Calculated results with some random noise added

crystal; case; theory; binding energy (positive if they attract) (N_O(+1) + Ta_Hf(+1) → N_O–Ta_Hf(+2)) [eV]
ferroelectric orthorhombic HfO2; substitutional N on the O sublattice next to Ta on the Hf site; approximate HSE06; 0.18